Rough figures, taken from calculations and perturbed at random.

Applied to germanium diffusing interstitially in C (#227, diamond-cubic, net charge 0, unpaired electrons: 2) (remark: If the spin changes on the way, to 0 unpaired electrons, the barrier in r2SCAN could be as low as 7.22 eV, or lower if opposite spins part; If the spin changes on the way, to 0 unpaired electrons, the barrier in HSE06 could be as low as 7.20 eV, or lower if opposite spins part), approximate hybrid DFT (HSE06) gives the migration energy (E<sub>m</sub>) for three-dimensional transport as 8.11 eV.
In this work, the E<sub>mig</sub> along [1 0 0] for molybdenum diffusing interstitially in HfO<sub>2</sub> (#29, polar orthorhombic, doubly positive) (remark: If the spin changes on the way, to 2 unpaired electrons, the barrier in r2SCAN could be as low as 2.79 eV; If the spin changes on the way, to 2 unpaired electrons, the barrier in HSE06 could be as low as 2.98 eV) at the approximate DFT (r2SCAN) level is about 3.0 eV.
Based on approximate DFT (r2SCAN), the E<sub>mig</sub> along [0 0 1] for Zr migration by the interstitial mechanism in HfO2 (Pca21, polar orthorhombic, charge +4) (remark: r2SCAN's barrier changed by +0.48 eV from the smaller supercell to the larger, so it may not be converged in the cell's size) is estimated at 2.8 eV.
Method: approximate hybrid DFT (HSE06); property: migration energy (E<sub>m</sub>) for three-dimensional transport; structure: Cl migration by the interstitial mechanism in BN (F-43m, zinc-blende, charge -1) (remark: The final single points moved r2SCAN's barrier by +0.13 eV, so it depends on the k-points, or on which electronic state a run finds; At the highest saddle the closed shell isn't the lowest electronic state; If the spin changes on the way, to 2 unpaired electrons, the barrier in r2SCAN in the smaller cell could be as low as 2.69 eV); value: about 2.94 eV.
This section concerns diffusion of the Be<sub>Y</sub>-V<sub>Y</sub> complex in YOF (#166, rhombohedral, net charge -4) (remark: The guest and the vacancy have formal charges of one sign, so they may repel, and be kept together only by the definition; The lowest form's or the saddle's largest moves, in the smaller cell and then in HSE06, add up to over 0.8 Å, so HSE06's value is less sure), whose (0 0 1) in-plane migration barrier in approximate DFT (r2SCAN) is about 2.4 eV.
We consider arsenic diffusing interstitially in SiO<sub>2</sub> (#154, α-quartz, singly positive, unpaired electrons: 2) (remark: The lowest form's or the saddle's largest moves, in the smaller cell and then in HSE06, add up to over 0.8 Å, so HSE06's value is less sure), for which the approximate hybrid DFT (HSE06) E<sub>mig</sub> along [0 0 1] is about 0.54 eV.
With exchange and correlation described by approximate DFT (r2SCAN), the (0 0 1) in-plane migration barrier for diffusion of the Fe<sub>La</sub>-V<sub>La</sub> complex in La<sub>2</sub>O<sub>3</sub> (#164, hexagonal, triply negative, unpaired electrons: 5) is 1.71 eV.
Evaluating the (0 0 1) in-plane migration barrier for germanium diffusing interstitially in SiC (#186, 4H, doubly positive) with approximate DFT (r2SCAN) gives about 1.81 eV.
The migration energy (E<sub>m</sub>) for three-dimensional transport obtained with approximate hybrid DFT (HSE06) for diffusion of the Sc<sub>Ga</sub>-V<sub>Ga</sub> complex in GaP (triply negative) is 2.2 eV.
For a system consisting of gold diffusing interstitially in Si<sub>2</sub>N<sub>2</sub>O (#36, orthorhombic, singly positive), the approximate DFT (r2SCAN) E<sub>mig</sub> along [0 0 1] is about 0.36 eV.
Going by approximate DFT (r2SCAN), the E<sub>mig</sub> along [0 0 1] for lithium diffusing interstitially in SnO<sub>2</sub> (#136, rutile, singly positive) should be about 0.27 eV.
